ML-r2SCAN and HSE06 gives Tb2CoS4 (Fd-3m) a static dielectric constant κ of 13.8.

ML-r2SCAN+U predicts that ScFeO4 (Pm, No. 6) (remark: without LO-TO splitting) has an ω_max(Γ) of 771 cm⁻¹.

ML-r2SCAN+rVV10 predicts that C6H5Cl2N(001) surface (P21/c, No. 14) has an E_surf of 0.13 J m⁻².

ML-r2SCAN+U predicts that Bi2BeMnO6 (R3) (remark: without LO-TO splitting) has an ω_max(Γ) of 748 cm⁻¹.

ML-r2SCAN+rVV10 gives CdAl4As4Te (R3m, No. 160) (at 300 K) an isotopically pure lattice thermal conductivity of 12.6 W/(m·K).

ML-DFT (r2SCAN) gives Ca2NbAs5O15 (P4212, No. 90) (remark: without LO-TO splitting) an ω_max(Γ) of 953 cm⁻¹.

ML-DFT (r2SCAN) predicts that AlFe3Ni8(100) surface (P4/m, No. 83) has an E_surf of 2.50 J m⁻².

ML-DFT (r2SCAN) gives Ta3Mo on an a-SiO2 substrate (remark: a learned potential made the glass; this method failed a lab check) an effective workfunction Φ_eff of 4.04 eV.